Estimated by a model fitted to DFT

surrogate r2SCAN gives O(As) diffusing via V(As) carrying total charge -2 in GaAs (zinc-blende) a rate-limiting migration barrier of 2.68 eV.

surrogate r2SCAN gives Ta in interstitial configuration in the +5 charge state in wurtzite GaN a long-range migration barrier of 1.84 eV.

surrogate r2SCAN gives the interstitial Zr atom in charge state +1 in SiC (4H) a migration barrier of 2.32 eV.

ML-predicted HSE06 predicts that Ni_int in charge state 0 in ZrO2 (P42/nmc) (tetragonal) has a hopping barrier for long-range diffusion of 1.31 eV.

estimated r2SCAN predicts that W in interstitial configuration, q = +1 in GaSb (zinc-blende) has a hopping barrier for long-range diffusion of 0.87 eV.

estimated r2SCAN gives mobile interstitial Cr in charge state +2 in HfO2 (Pca21) (polar orthorhombic) a migration enthalpy of 2.86 eV.

estimated r2SCAN gives Br interstitial with charge +1 in AlAs (zinc-blende) a rate-limiting migration barrier of 1.36 eV.

ML-predicted r2SCAN predicts that the +1 state of Cr interstitial in Al2O3 (corundum) has a migration barrier of 3.22 eV.

surrogate HSE06 predicts that Sn interstitial carrying total charge 0 in Si2N2O (orthorhombic) has a long-range migration barrier of 0.79 eV.

ML-predicted HSE06 gives Ag on interstitial sites, q = +2 in In2O3 (Ia-3) (bixbyite) a diffusion barrier of 0.83 eV.

estimated HSE06 gives migration of interstitial Sn in La2O3 (P-3m1) (hexagonal, charge +2) a kinetic barrier to long-range diffusion of 1.09 eV.

estimated r2SCAN gives Ni-site B with an adjacent Ni vacancy in fluorite-type NiSi2 a migration enthalpy of 2.89 eV.

ML-predicted r2SCAN gives Ca atom at an interstitial site with charge +2 in YOF (R-3m) (rhombohedral) a migration barrier of 1.92 eV.

ML-HSE06 gives interstitial bromine diffusion in WS2 (P63/mmc) (bulk 2H, charge -1) an energy barrier for diffusion (excluding formation) of 1.11 eV.

ML-estimated r2SCAN predicts that interstitially diffusing I, q = -1 in HfSiO4 (I41/amd) (zircon-type) has a migration barrier of 0.31 eV.

estimated r2SCAN gives the interstitial Cr atom carrying total charge +3 in BeO (wurtzite) a long-range migration barrier of 2.03 eV.